Predictions of a model fitted to DFT for real and hypothetical materials (not simulated directly):

With ML-HSE06 hybrid DFT, we obtain for the (0 0 1) facet of lanthanum copper oxide La2Cu2O5 (No. 15) (from the bulk band edges) an IP of 5.56 eV. With ML-r2SCAN meta-GGA, we obtain for a dilute Cu solute in In (I4/mmm) an enthalpy of solution from the pure element of 0.77 eV. With ML-r2SCAN meta-GGA, we obtain for Sr2ZnSeO6 (No. 87) an electronic contribution to the dielectric constant from r2SCAN of 4.22. Calculations on Co0.62Si0.23Zr0.15 metallic glass with ML-r2SCAN meta-GGA (remark: a learned potential made the glass) yield a material density of 7.47 g cm⁻³. Calculations on Li(110) on LiTaO3(11−20) (lithium niobate structure) with ML-r²SCAN+rVV10 (remark: this method failed a lab check) yield an ideal work of separation of 1.52 J/m². Calculations on the (10-10) facet of Ca-Y-Ga compound CaYGa (No. 194) with ML-r2SCAN meta-GGA yield a surface energy γ of 0.95 J/m². Calculations on the cesium rubidium calcium bromide CsRbCaBr4 (No. 107) with ML-r²SCAN+rVV10 yield a predicted band gap of 4.88 eV. Calculations on Te10H11Cl2CoO2 (No. 7) with ML-HSE06 hybrid DFT yield a predicted band gap of 1.04 eV. Calculations on monosodium cyanamide(1 1 0) surface (No. 57) with ML-r2SCAN meta-GGA yield a surface energy γ of 0.25 J/m². With ML-r²SCAN+rVV10, we obtain for a-La0.57Bi0.22W0.11Hf0.1O1.72 (remark: a learned potential made the glass) an E-modulus of 68 GPa. Calculations on a-Te-Ba-S (40 at.% Ba and 10 at.% S, balance Te) with ML-r²SCAN with HSE06's shift (remark: a learned potential made the glass; this method failed a lab check) yield a predicted Tauc gap energy E_T of 1.93 eV. Calculations on the beryllium aluminum fluoride Be3Al2F12 (No. 167) with ML-r2SCAN meta-GGA yield a m_e* of 0.64 m_0. Calculations on (Ga,Po)O_x-inserted amorphous SiO2/HfO2 (inserted cations: 75% Ga, 25% Po) with ML-r2SCAN meta-GGA (remark: a learned potential made the glass; this method failed a lab check; the HfO2 is largely crystalline) yield a ΔV_th of -0.291 V. With ML-r2SCAN meta-GGA, we obtain for a dilute solid solution of nickel in elemental ruthenium (No. 194) an enthalpy of solution from the pure element of 0.51 eV. With ML-r2SCAN meta-GGA, we obtain for the (331) surface of Sc2RuZn (Fm-3m) a vacuum work function of 3.60 eV. Calculations on the Y-Sn-Al compound Y3SnAl (No. 63) with ML-DFT (PBEsol) yield a predicted band gap of 0.00 eV. Calculations on Sc2NbP6 (P6/mmm) with ML-r2SCAN meta-GGA yield a formation enthalpy of -0.84 eV atom⁻¹. Calculations on CaSi on F-terminated diamond(001) with ML-r²SCAN with HSE06 band edges (remark: this method failed a lab check) yield an electron barrier height of 0.40 eV. Calculations on Li on Sr's site in SrSc2O4 (Pnma) with ML-r²SCAN with HSE06 band edges (remark: further charges may be stable) yield a (0/-) acceptor level above the valence band of 0.78 eV. Calculations on Eu8Si36Bi3W22Au (P-1) with ML-r²SCAN+rVV10 yield a predicted band gap of 0.00 eV. Calculations on Ni2Ru3C5Se5 (P-6m2) with ML-DFT (PBEsol) yield a shear modulus of 55 GPa. With ML-r²SCAN+rVV10, we obtain for the F-43m BN(110)/R-3m Ba3Nb2O8(01-12) interface (remark: this method failed a lab check) an ideal work of separation of 1.15 J/m². Calculations on In0.5Ga0.5As0.5P0.5/ZnS0.1875Te0.8125, strained to InP (001) with ML-HSE06+SOC (remark: this method failed a lab check) yield a VBO (first layer relative to the second layer) of -0.02 eV. Calculations on the lithium copper aluminum telluride LiCu5Al6Te12 (No. 17) with ML-r2SCAN meta-GGA yield a m_e* of 0.32 m_0. With ML-r2SCAN meta-GGA, we obtain for Os0.56Co0.29B0.09Ta0.06 metallic glass (remark: a learned potential made the glass) a formation energy E_f of 0.23 eV atom⁻¹. Calculations on Pd3B/InGaAs2(110) with ML-r2SCAN meta-GGA yield a γ_int of 0.31 J/m². With ML-r2SCAN meta-GGA, we obtain for the barium titanium selenide BaTi2Se5 (No. 8) a formation enthalpy of -1.56 eV atom⁻¹. With ML-r2SCAN meta-GGA, we obtain for a film of AuW on a-SiO2 (remark: a learned potential made the glass; this method failed a lab check) an eWF of 4.42 eV. With ML-HSE06+SOC, we obtain for AlAs/GaP, strained to InP (001) (remark: this method failed a lab check) a VBO (first layer relative to the second layer) of -0.35 eV. With ML-r2SCAN meta-GGA, we obtain for a neutral oxygen vacancy defect in calcium carbonate (No. 150) (oxygen-rich environment) an E_form of 4.65 eV. Calculations on sodium hexafluorophosphate (No. 9) with ML-r2SCAN meta-GGA yield a low-frequency dielectric constant of 4.02. With ML-r²SCAN+rVV10, we obtain for Bi24GaP7S48 (P1) a bulk modulus B of 29.6 GPa.